Surrogate-model predictions for possibly hypothetical materials.

compound  functional  remark  valence band lineup (first layer measured from the second layer) [eV]
β-Ga1.5In0.5O3/β-Al1.25Lu0.5Ga0.25Te3 heterojunction, pseudomorphic on β-Ga2O3(001)  an ML model of a dielectric-dependent hybrid + SOC  this method failed a lab check  -0.64
SrTi0.5Hf0.5O3/PbTiO3 heterojunction, pseudomorphic on K0.5Ag0.5TaO3(001)  an ML model of a dielectric-dependent hybrid + SOC  this method failed a lab check  -1.35